| crystal | functional | remark | predicted Tauc-plot optical bandgap [eV] |
|---|---|---|---|
| amorphous (Si0.63Te0.37)O2 | ML-r2SCAN with HSE06's shift | a learned potential made the glass; this method failed a lab check | 3.96 |